Machine-learning estimates, not calculations

surrogate r2SCAN+rVV10 gives I41/amd Sn(100) on P63/mmc SrAgP(10-10) (remark: this method failed a lab check: work of separation) a work of interfacial separation of 0.9 J m-2.
surrogate r2SCAN+rVV10 gives a P-6m2 MoP(10-10)/I4/mcm Zr2Si(101) stack a work of interfacial separation of 3.32 J m-2.